Machine-learning estimates, not calculations

## HfZrO4 (Pc), C on O's site next to interstitial Cu, an ordered alloy
ML-estimated HSE06 results
binding energy (positive if they attract) (C_O(+2) + Cu_i(+1) → C_O–Cu_i(+3)): 0.49 eV

## zinc-blende ZnSe (F-43m), C_i-Na_i pair
surrogate HSE06 results
remark: shallow levels aren't counted
+1/0 ionization level above the VBM: 1.41 eV

## cubic InP (F-43m), nearest-neighbor pair of Hf at an In site and C substituting for P
ML-estimated HSE06 results
fixed-charge binding energy (q = 0): 0.42 eV

## bulk hexagonal BN, mobile interstitial Co, q = +1
estimated r2SCAN results
hopping barrier for long-range diffusion: 0.26 eV

## monoclinic HfO2, Y substituting for Hf adjacent to one S atom in place of a host O atom
ML-estimated HSE06 results
remark: shallow levels aren't counted
+3/+1 charge-state transition energy above the VBM: 1.7 eV

## α-Al2O3, K substituting for Al paired with interstitial H
ML-estimated HSE06 results
binding energy when E_F lies at the valence band's top: 0.2 eV

## β-Si3N4, C atom occupying a N site next to C at a N site
ML-predicted HSE06 results
remark: shallow levels aren't counted
thermodynamic charge transition level (0/-1) from the valence band: 2.59 eV

## diamond, Mg at a C site next to Se at a C site
ML-estimated HSE06 results
binding energy with the Fermi level at the conduction band's bottom: 1.75 eV